Values estimated by a neural network for possibly hypothetical materials (not calculations)

HfNi$_{2}$Ga–H-terminated diamond(110) interface
functional: ML-DFT-r2SCAN
interface energy: 0.6 J/m²

IrGe–GaSb(110) interface
functional: ML-DFT-r2SCAN
interface energy: 0.6 J/m²

Ta$_{5}$Si$_{3}$–Ga$_{2}$AsSb(001) interface
functional: ML-DFT-r2SCAN
interface energy: 1.3 J/m²

LaRu$_{2}$–GaN(000$\bar{1}$) interface
functional: ML-DFT-r2SCAN
interface energy: 0.2 J/m²

Ag3In on 4H-SiC(000-1)
functional: ML-DFT-r2SCAN
interface energy: 1.8 J/m²

LaCu$_{2}$–Si(001) interface, with interfacial Ba
functional: ML-DFT-r2SCAN
interface energy: -0.4 J/m²

ScGa–Si(110) interface, with interfacial In
functional: ML-DFT-r2SCAN
interface energy: 0.3 J/m²

TaS$_{2}$–Si(111) interface
functional: ML-DFT-r2SCAN
interface energy: 0.3 J/m²

YB12 on c-BN(110)
functional: ML-DFT-r2SCAN
interface energy: 3.6 J/m²

Be$_{4}$B–AlGaN$_{2}$(0001) interface
functional: ML-DFT-r2SCAN
interface energy: -0.2 J/m²

TaSi$_{2}$–O-terminated diamond(110) interface
functional: ML-DFT-r2SCAN
interface energy: -1.4 J/m²

MgAg–6H-SiC(0001) interface
functional: ML-DFT-r2SCAN
interface energy: 1.8 J/m²

PtTe–Ge(111) interface
functional: ML-DFT-r2SCAN
interface energy: 0.2 J/m²

Au3In on GaAs(001)
functional: ML-DFT-r2SCAN
interface energy: 0.5 J/m²

Sb–AlP(110) interface
functional: ML-DFT-r2SCAN
interface energy: 0.8 J/m²

Ti3AlC2 on AlP(001)
functional: ML-DFT-r2SCAN
interface energy: -0.4 J/m²

Ni$_{2}$In$_{3}$–In$_{2}$AsP(110) interface
functional: ML-DFT-r2SCAN
interface energy: 0.8 J/m²

LaPt5 on Si(110), with segregated Pd
functional: ML-DFT-r2SCAN
interface energy: -0.7 J/m²

WIr–ZnTe(110) interface
functional: ML-DFT-r2SCAN
interface energy: 1.6 J/m²

TiCu–ZnO(0001) interface
functional: ML-DFT-r2SCAN
interface energy: -3.4 J/m²

Nb on InGaP2(001)
functional: ML-DFT-r2SCAN
interface energy: -0.7 J/m²

PtIn$_{2}$–GaN(10$\bar{1}$0) interface
functional: ML-DFT-r2SCAN
interface energy: 1.8 J/m²

Zr2Ni on ZnS(001)
functional: ML-DFT-r2SCAN
interface energy: -0.7 J/m²

TaNi$_{2}$Ga–CdSe(000$\bar{1}$) interface
functional: ML-DFT-r2SCAN
interface energy: 0.6 J/m²

TiIr$_{3}$–4H-SiC(000$\bar{1}$) interface
functional: ML-DFT-r2SCAN
interface energy: 1.2 J/m²

K on In2AsP(001)
functional: ML-DFT-r2SCAN
interface energy: -0.5 J/m²

La3S4 on ZnSe(001)
functional: ML-DFT-r2SCAN
interface energy: -0.1 J/m²

YCu$_{2}$–InGaP$_{2}$(110) interface
functional: ML-DFT-r2SCAN
interface energy: -1.1 J/m²

Hf4CuSi4 on AlN(000-1)
functional: ML-DFT-r2SCAN
interface energy: 2.1 J/m²

WC–AlGaSb$_{2}$(001) interface
functional: ML-DFT-r2SCAN
interface energy: 2.4 J/m²

YIn$_{3}$–c-BN(001) interface
functional: ML-DFT-r2SCAN
interface energy: 3.5 J/m²

ErPt$_{2}$–Ge(001) interface
functional: ML-DFT-r2SCAN
interface energy: 0.4 J/m²